Na2SHBr (R-3m) / ML-r2SCAN shifted to the HSE06 gap / refractive index at 589 nm 1.7
CeCaLi2F8 (I-4) / ML-HSE06 / refractive index 1.55
Mg7ZrPbBr20 (P-31m) / ML-r2SCAN+rVV10 / vibrational free energy (200 K) -8 meV/atom
Ru5PtAs2 (P4/nmm) / ML-r2SCAN+rVV10 / cohesive energy 5.7 eV/atom